Machine-learning estimates, not calculations

The nearest-neighbour configuration of substitutional Te on the N site and N occupying one O site in orthorhombic Si2N2O was studied in estimated HSE06, where its defect-pair binding energy for N_O(0) + Te_N(+1) → N_O–Te_N(+1) equals 0.48 eV.

Fe on the Zn site next to Ga replacing a Zn atom in zinc-blende ZnSe was studied in estimated HSE06, where its complex binding energy, Fe_Zn(0) + Ga_Zn(+1) → Fe_Zn–Ga_Zn(+1) equals 0.13 eV.

Within ML-estimated HSE06, the Al_Si-Pd_Si pair in silicon is found to have an equilibrium binding energy at the valence band's top of 1.25 eV.

The C-on-O substitution and the Li interstitial side by side in rutile SnO2 was studied in ML-estimated HSE06 (remark: shallow levels aren't counted), where its +5/+3 level below the conduction band minimum equals 1.74 eV.

Within ML-HSE06, a C_Hf substitution paired with an extra, interstitial H atom in HfO2 in Pca21 (remark: shallow levels aren't counted) is found to have a thermodynamic +3/+2 level above the valence band of 0.6 eV.

Y on Al's site next to interstitial F in alpha-Al2O3 in R-3c was studied in ML-estimated HSE06, where its pair binding energy for a Fermi level at mid-gap equals 0.7 eV.

A Mg atom occupying a B site next to a W_B substitution in BN in F-43m was studied in ML-estimated HSE06, where its neutral complex dissociation energy equals 4.83 eV.

A complex of Y on the Sn site and a Mn_i interstitial in tetragonal SnO was studied in ML-estimated HSE06 (remark: shallow levels aren't counted), where its ε(+3/+2) referenced to the valence band edge equals 0.08 eV.

Within estimated HSE06, W at a Si site next to an O vacancy in HfSiO4 in I41/amd is found to have a pair binding energy at total charge +1 of 1.85 eV.

Within estimated HSE06, Ga occupying one O site with an extra Ni atom between lattice sites as its nearest neighbour in wurtzite BeO in P63mc is found to have a pair binding energy (Ga_O(+2) + Ni_i(+2) → Ga_O–Ni_i(+4)) of -0.93 eV.

Within ML-HSE06, the 1NN complex of a single Co interstitial with O on the C sublattice in cubic diamond (C) is found to have a binding energy (positive if they attract) (O_C(0) + Co_i(0) → O_C–Co_i(0)) of 3.8 eV.

Within ML-HSE06, a nearest-neighbor pair of a Sr_Ge substitution and substitutional Si on the O sublattice in rutile GeO2 in P42/mnm (remark: shallow levels aren't counted) is found to have an energy of the 0/-1 transition below the conduction band bottom of 0.64 eV.

Ag on the Ga sublattice and S at a site normally held by As on neighbouring sites in zinc-blende GaAs was studied in ML-estimated HSE06 (remark: shallow levels aren't counted), where its location of ε(0/-1) above the valence band edge equals 0.3 eV.

Within ML-estimated HSE06, Zr on the C site paired with a C vacancy, q = +1 in 3C-SiC is found to have an activation energy for migration of 6.44 eV.

Cd on In's site next to interstitial Li in zinc-blende InP in F-43m was studied in ML-estimated HSE06, where its fixed-charge binding energy for Cd_In(-1) + Li_i(+1) → Cd_In–Li_i(0) equals 0.43 eV.

Sr on Ge's site next to interstitial H in germanium was studied in surrogate HSE06 (remark: shallow levels aren't counted), where its 0/-1 charge-state transition energy above the VBM equals 0.29 eV.

Within ML-estimated HSE06, the 1NN complex of P at a site normally held by Zr with a single K interstitial in monoclinic ZrO2 (remark: shallow levels aren't counted) is found to have a ε(+2/0) above the valence band maximum of 3.9 eV.

Within ML-estimated HSE06, the Mn_Zn-Re_Zn pair in zinc-blende ZnS is found to have a binding energy of the complex formed via Mn_Zn(0) + Re_Zn(+1) → Mn_Zn–Re_Zn(+1) of 0.32 eV.

Substitutional Fe on the Ti site directly beside Fe substituting for Ti in tetragonal SrTiO3 in I4/mcm was studied in ML-HSE06, where its binding energy in the neutral charge state equals 0.24 eV.

Within ML-estimated HSE06, one Ge atom in place of a host Zn atom as a nearest neighbour of Re at a site normally held by Zn in wurtzite ZnO is found to have a binding energy associated with Ge_Zn(+2) + Re_Zn(+1) → Ge_Zn–Re_Zn(+3) of -0.86 eV.

Zirconium at a silicon site beside a phosphorus atom occupying an oxygen site in alpha-quartz SiO2 in P3221 was studied in estimated HSE06 (remark: shallow levels aren't counted), where its +1/0 ionization level above the VBM equals 3.22 eV.

Within ML-estimated HSE06, a Cu atom at an interstitial site beside As at a Ga site in zinc-blende GaP (remark: shallow levels aren't counted) is found to have a E(+2/+1) − E_VBM of 0.49 eV.

A nearest-neighbor pair of Sc replacing an In atom and B replacing an In atom in bixbyite In2O3 was studied in ML-predicted HSE06, where its binding energy of the +2 complex equals 0.25 eV.

Within surrogate HSE06, a complex of Fe substituting for Ga and substitutional La on the Ga sublattice in monoclinic Ga2O3 (remark: shallow levels aren't counted) is found to have a position of the +1/0 level above the VBM of 0.86 eV.